Surrogate-model predictions

{"compound": "anti-rutile-type Ti2N(111) with a Ni(111) overlayer", "method": "ML-r2SCAN+rVV10", "remark": "this method has passed no lab check, and failed one on pairs that react", "reversible work per unit area to separate the interface into two free surfaces [J m⁻²]": 3.71}